# Output of a DFT surrogate (not calculations)

When amorphous titanium oxynitride (TiO0.8N0.8) is calculated with ML-r2SCAN with HSE06's shift (remark: a learned potential made the glass; this method failed a lab check), the estimated Tauc gap is 2.86 eV.
We ran ML-r2SCAN with HSE06's shift on a-W0.71Si0.29O2.71 (remark: a learned potential made the glass; this method failed a lab check) and found that its estimated Tauc gap is 4.12 eV.
We ran ML-r2SCAN with HSE06's shift on a-Se0.88S0.07Ge0.05 (remark: a learned potential made the glass; this method failed a lab check) and found that its estimated Tauc gap is 1.54 eV.
We ran ML-r2SCAN with HSE06's shift on amorphous Fe63B23Li14 oxide (remark: a learned potential made the glass; this method failed a lab check) and found that its estimated Tauc gap is 4.02 eV.
We ran ML-r2SCAN with HSE06's shift on a-Te0.46Ge0.28P0.26 (remark: a learned potential made the glass; this method failed a lab check) and found that its estimated Tauc gap is 0.44 eV.
We ran ML-r2SCAN with HSE06's shift on amorphous Ag34Se44Te22 (remark: a learned potential made the glass; this method failed a lab check) and found that its estimated Tauc gap is 0.60 eV.
When a-Ti0.51As0.27S0.22 is calculated with ML-r2SCAN with HSE06's shift (remark: a learned potential made the glass; this method failed a lab check), the estimated Tauc gap is 2.60 eV.
When a-Si0.47P0.26Y0.18Ba0.09O1.95 is calculated with ML-r2SCAN with HSE06's shift (remark: a learned potential made the glass; this method failed a lab check), the estimated Tauc gap is 6.89 eV.
When a-S0.38Sn0.28Ag0.19Te0.15 is calculated with ML-r2SCAN with HSE06's shift (remark: a learned potential made the glass; this method failed a lab check), the estimated Tauc gap is 0.75 eV.
We ran ML-r2SCAN with HSE06's shift on a-S0.86As0.14 (remark: a learned potential made the glass; this method failed a lab check) and found that its estimated Tauc gap is 2.34 eV.
When amorphous Si91Na9 oxynitride with 62% N is calculated with ML-r2SCAN with HSE06's shift (remark: a learned potential made the glass; this method failed a lab check), the estimated Tauc gap is 4.92 eV.
When amorphous Ag66Ca34 oxynitride with 19% N is calculated with ML-r2SCAN with HSE06's shift (remark: a learned potential made the glass; this method failed a lab check), the estimated Tauc gap is 1.97 eV.
We ran ML-r2SCAN with HSE06's shift on a-Nb0.72La0.28O2.22 (remark: a learned potential made the glass; this method failed a lab check) and found that its estimated Tauc gap is 4.38 eV.
When a-Si0.5Al0.5O1.75 is calculated with ML-r2SCAN with HSE06's shift (remark: a learned potential made the glass; this method failed a lab check), the estimated Tauc gap is 6.28 eV.
When amorphous silicon titanium oxynitride (Ti/(Si+Ti) = 0.25, N/(N+O) = 0.49) is calculated with ML-r2SCAN with HSE06's shift (remark: a learned potential made the glass; this method failed a lab check), the estimated Tauc gap is 3.46 eV.
We ran ML-r2SCAN with HSE06's shift on a-Ti0.71Sr0.24K0.05O1.69 (remark: a learned potential made the glass; this method failed a lab check) and found that its estimated Tauc gap is 4.30 eV.
We ran ML-r2SCAN with HSE06's shift on amorphous Ge38Si9S53 (remark: a learned potential made the glass; this method failed a lab check) and found that its estimated Tauc gap is 1.23 eV.
We ran ML-r2SCAN with HSE06's shift on amorphous boron silicon aluminum oxynitride (B0.38Si0.32Al0.3O1.01N0.433) (remark: a learned potential made the glass; this method failed a lab check) and found that its estimated Tauc gap is 5.48 eV.
When a-Se0.87Sb0.07Ge0.06 is calculated with ML-r2SCAN with HSE06's shift (remark: a learned potential made the glass; this method failed a lab check), the estimated Tauc gap is 1.44 eV.
We ran ML-r2SCAN with HSE06's shift on a-Sb0.67As0.23Sn0.1 (remark: a learned potential made the glass; this method failed a lab check) and found that its estimated Tauc gap is 0.27 eV.
We ran ML-r2SCAN with HSE06's shift on amorphous Si78La22 oxynitride with 5% N (remark: a learned potential made the glass; this method failed a lab check) and found that its estimated Tauc gap is 6.09 eV.
We ran ML-r2SCAN with HSE06's shift on amorphous Si79Na10Y6Ca5 oxide (remark: a learned potential made the glass; this method failed a lab check) and found that its estimated Tauc gap is 6.76 eV.
We ran ML-r2SCAN with HSE06's shift on a-Ge0.74B0.11Hf0.09Bi0.06O1.92 (remark: a learned potential made the glass; this method failed a lab check) and found that its estimated Tauc gap is 4.99 eV.
When a-Te0.5S0.23Si0.17Sb0.1 is calculated with ML-r2SCAN with HSE06's shift (remark: a learned potential made the glass; this method failed a lab check), the estimated Tauc gap is 0.94 eV.